Surrogate-model predictions

MgAu(110) covered by ErSb(100) by surrogate r²SCAN+rVV10 => separation work 1.2 J/m^2
Cmcm ZrGe2(010) on P-3m1 PtSe2(0001) by surrogate r²SCAN+rVV10 => separation work 1.4 J/m^2
ZrIr3(110) covered by Nb(111) by surrogate r²SCAN+rVV10 => separation work 6.4 J/m^2
Fd-3m LaPt2(100) on Pm-3m KMgF3(100) by surrogate r²SCAN+rVV10 (remark: this method failed a lab check: work of separation) => separation work 1.4 J/m^2
MnBi(10-10) covered by Ru2Si(010) by surrogate r²SCAN+rVV10 => separation work 2.2 J/m^2
AlAs(110) covered by Co3O4(110) by surrogate r²SCAN+rVV10 => separation work 1.9 J/m^2
Pm-3m SrTl(100) on P-4m2 AlInAs2(112) [zincblende (110)] by surrogate r²SCAN+rVV10 (remark: this method failed a lab check: work of separation) => separation work 1.3 J/m^2
TiAl(101) on Y-ended YB2(11−21) (aluminium diboride structure) by surrogate r²SCAN+rVV10 (remark: this method has passed no lab check, and failed one on pairs that react) => ideal work of separation (W_sep) 1.9 J/m^2
V8N(110) covered by ScGe(010) by surrogate r²SCAN+rVV10 => separation work 2.9 J/m^2
PtTe(0001) covered by Pt2B(0001) by surrogate r²SCAN+rVV10 => separation work 2 J/m^2
ErMg(100) covered by TaIr3(100) by surrogate r²SCAN+rVV10 => separation work 4.7 J/m^2
La2O2Te(102) covered by Bi(0001) by surrogate r²SCAN+rVV10 (remark: this method failed a lab check: work of separation) => separation work 0.3 J/m^2
ScF3(110) covered by V3B2(201) by surrogate r²SCAN+rVV10 (remark: this method failed a lab check: work of separation) => separation work 1.4 J/m^2
Zr(0001)/Nb-terminated Nb2AlC(0001) (211 MAX type) stack by surrogate r²SCAN+rVV10 (remark: this method has passed no lab check, and failed one on pairs that react) => ideal work of separation (W_sep) 4.6 J/m^2
Cr(110)/LaAlO3(10−14) (rhombohedral perovskite type) stack by surrogate r²SCAN+rVV10 (remark: this method failed a lab check: a work of adhesion's change between two substrates) => ideal work of separation (W_sep) 1.9 J/m^2
Na(110)/MgWO4(−111) (wolframite type) stack by surrogate r²SCAN+rVV10 (remark: this method failed a lab check: a work of adhesion's change between two substrates) => ideal work of separation (W_sep) 0.8 J/m^2
KMgF3(110) covered by Nb3Se4(10-10) by surrogate r²SCAN+rVV10 (remark: this method failed a lab check: work of separation) => separation work 0.7 J/m^2
Fm-3m ZrN(100) on Pca21 ZrO2(100) by surrogate r²SCAN+rVV10 (remark: this method failed a lab check: work of separation) => separation work 2 J/m^2
I4/m Ti4O5(101) on Cmcm ZrTe5(010) by surrogate r²SCAN+rVV10 => separation work 1.6 J/m^2
PbTe(111) covered by hexagonal ZnS(0001)A [4H polytype] by surrogate r²SCAN+rVV10 => separation work 0.4 J/m^2
BaMoO3(100) covered by LaMg(111) by surrogate r²SCAN+rVV10 => separation work 3 J/m^2
CaNb2O6(100) covered by ThTe(110) by surrogate r²SCAN+rVV10 (remark: this method failed a lab check: work of separation) => separation work 1.4 J/m^2
Sr(10-11) covered by Cr3C(010) by surrogate r²SCAN+rVV10 => separation work 2.3 J/m^2
LaCu2(0001) covered by Ta2C(0001) by surrogate r²SCAN+rVV10 => separation work 4.1 J/m^2
TaTe2(20-1) covered by LaCu2(0001) by surrogate r²SCAN+rVV10 => separation work 1.6 J/m^2
RbHoS2(0001) covered by Ni3Sn4(20-1) by surrogate r²SCAN+rVV10 (remark: this method failed a lab check: work of separation) => separation work 0.4 J/m^2
Immm Nb3B4(001) on P63mc AlN(11-20) by surrogate r²SCAN+rVV10 (remark: this method failed a lab check: work of separation) => separation work 2.5 J/m^2
Y4C5(100) covered by FeNi(001) by surrogate r²SCAN+rVV10 => separation work 1.8 J/m^2
LaFeO3(100) covered by K2Te(110) by surrogate r²SCAN+rVV10 => separation work 0.9 J/m^2
cubic TaN(100) covered by Co2Al9(101) by surrogate r²SCAN+rVV10 => separation work 2.4 J/m^2
KI(110) covered by AlSb(110) by surrogate r²SCAN+rVV10 => separation work 0.2 J/m^2
LaCd(110) covered by ScGe(010) by surrogate r²SCAN+rVV10 => separation work 1.8 J/m^2